ML-r²SCAN+rVV10 predicts that Fm-3m SnF3(100) on Fd-3m Ge(110) has an interfacial dipole shift of 0.36 eV.
ML-r2SCAN predicts that tetragonal La2CuPd4Sb3 [P4mm, tetragonal] has an interband ε2 averaged over 800–2500 nm of 25.2.
ML-r²SCAN with spin–orbit coupling gives monoclinic K2LiLuH6 [Pm, monoclinic] a CB spin splitting of 5.9 meV.
ML-r2SCAN predicts that orthorhombic PrCoGe [Pnma, orthorhombic] has a reflectivity for light of wavelength 550 nm of 44.9 %.
ML-r2SCAN gives orthorhombic Bi2GaS4 [Pbam, orthorhombic] an imaginary part of the dielectric function at 633 nm of 3.9.
ML-r2SCAN gives orthorhombic Y6IrCr5 [Cmmm, orthorhombic] a maximum plasma frequency of 2.81 eV.
ML-r2SCAN predicts that hexagonal Hf6PtSn2 [P-62m, hexagonal] has a Re(ε) at 633 nm of 1.7.
ML-r²SCAN+U predicts that orthorhombic ditin trioxide [Iba2, orthorhombic] has a cv at 298 K of 0.348 J/(g K).
ML-r2SCAN gives hexagonal La3CuGaS7 [P6_3, hexagonal] a mean atomic volume of 23.1 Å³ per atom.
ML-r2SCAN predicts that rhombohedral Ca2Sn15Ga2 [R-3m, rhombohedral] has a reflectivity for light of wavelength 633 nm of 69.1 %.
ML-r2SCAN gives CrZnSe4 [Cmmm] an abs(P(EF)) of 3.3 %.
ML-r2SCAN gives monoclinic Cd2Mn2Al3Rh5Se16 [P2/m, monoclinic] a lowest energy among non-FM spin configurations, referenced to FM of -30 meV per magnetic atom.
ML-r2SCAN gives tetragonal Ti3Mg2Al [P4/mmm, tetragonal] a D(EF) of 0.530 per eV per atom.
ML-r²SCAN+U gives trigonal NaLiUF6 [P-31c, trigonal] a total magnetic moment per atom of 0.226 μB/atom.
ML-r2SCAN predicts that orthorhombic KLiPu2O4 [Cmcm, orthorhombic] has an E(VB) − E(VB−1) in the spin channel of the valence-band maximum of 0.005 eV.
ML-r2SCAN gives HfRh5Al4 [P4/mmm] a reflectivity for light of wavelength 650 nm of 53.2 %.